Surrogate-model predictions

Pbcn W2C(101) on R-3m Bi4Te3(10-11) was studied in ML-predicted r2SCAN+rVV10 (remark: this method failed a lab check: work of separation), where its work of separation equals 2.17 J/m².